Values estimated by a neural network for materials that may not exist:

Calculations on scheelite-type CaWO₄(112) with an Ir(001) overlayer with ML-r2SCAN+rVV10 with HSE06 band edges yield an electron barrier of 1.94 eV.
With ML-r2SCAN+rVV10 with HSE06 band edges, we obtain for scheelite-type CaMoO₄(001) with a Re(0001) overlayer an electron barrier of 0.76 eV.
With ML-r2SCAN+rVV10 with HSE06 band edges, we obtain for trigonal boria-type B₂O₃(011̄1) with a Pb(001) overlayer an electron barrier of 2.64 eV.
With ML-r2SCAN+rVV10 with HSE06 band edges, we obtain for AgMg(110) on KCl(001) (rock salt structure) an electron barrier of 2.26 eV.
With ML-r2SCAN+rVV10 with HSE06 band edges, we obtain for wolframite-type MgWO₄(010) with an Ag(111) overlayer an electron barrier of 0.97 eV.
Calculations on Pt(111) on KTaO3(110) (cubic perovskite structure) with ML-r2SCAN+rVV10 with HSE06 band edges yield an electron barrier of 0.33 eV.
With ML-r2SCAN+rVV10 with HSE06 band edges, we obtain for rutile-type SnO₂(101) with a Pt(111) overlayer an electron barrier of 0.47 eV.
Calculations on zircon-type YVO₄(100) with a Re(0001) overlayer with ML-r2SCAN+rVV10 with HSE06 band edges yield an electron barrier of 0.46 eV.
Calculations on zircon-type ZrSiO₄(100) with a NiAl(110) overlayer with ML-r2SCAN+rVV10 with HSE06 band edges yield an electron barrier of 1.85 eV.
Calculations on TiO2-terminated cubic perovskite-type SrTiO₃(001) with a Ti(0001) overlayer with ML-r2SCAN+rVV10 with HSE06 band edges yield an electron barrier of -0.01 eV.
With ML-r2SCAN+rVV10 with HSE06 band edges, we obtain for Cu(001) on Ga2O3(100) (β-gallia structure) an electron barrier of 0.43 eV.
Calculations on Ga(010) on BaO-ended BaSnO3(001) (cubic perovskite structure) with ML-r2SCAN+rVV10 with HSE06 band edges yield an electron barrier of -0.47 eV.
With ML-r2SCAN+rVV10 with HSE06 band edges, we obtain for scheelite-type HfGeO₄(112) with a TiAl(101) overlayer an electron barrier of 2.08 eV.
With ML-r2SCAN+rVV10 with HSE06 band edges, we obtain for rhombohedral perovskite-type LaAlO₃(101̄0) with a V(110) overlayer an electron barrier of 1.37 eV.
Calculations on lithium niobate-type LiTaO₃(112̄0) with an Al₃Sc(111) overlayer with ML-r2SCAN+rVV10 with HSE06 band edges yield an electron barrier of 0.90 eV.
Calculations on Ru(0001) on SrO(110) (rock salt structure) with ML-r2SCAN+rVV10 with HSE06 band edges yield an electron barrier of 1.80 eV.
With ML-r2SCAN+rVV10 with HSE06 band edges, we obtain for CuPd(110) on Nb2O5(100) (B-type pentoxide structure) an electron barrier of 0.46 eV.
Calculations on Sn-terminated orthorhombic perovskite-type CaSnO₃(010) with a Be(0001) overlayer with ML-r2SCAN+rVV10 with HSE06 band edges yield an electron barrier of 0.87 eV.
Calculations on Ba(110) on YF3(001) (β-YF3 structure) with ML-r2SCAN+rVV10 with HSE06 band edges yield an electron barrier of 2.21 eV.
With ML-r2SCAN+rVV10 with HSE06 band edges, we obtain for scheelite-type BaWO₄(001) with a Cr(110) overlayer an electron barrier of 1.50 eV.
With ML-r2SCAN+rVV10 with HSE06 band edges, we obtain for Ni(111) on ZrO2-ended BaZrO3(001) (cubic perovskite structure) an electron barrier of 1.85 eV.
Calculations on fluorite-type CeO₂(111) with a Rh(111) overlayer with ML-r2SCAN+rVV10 with HSE06 band edges yield an electron barrier of 0.90 eV.
Calculations on Ru(0001) on La2SiO5(−101) (X1 oxyorthosilicate structure) with ML-r2SCAN+rVV10 with HSE06 band edges yield an electron barrier of 2.82 eV.
With ML-r2SCAN+rVV10 with HSE06 band edges, we obtain for scheelite-type CaMoO₄(112) with an Au(111) overlayer an electron barrier of 1.39 eV.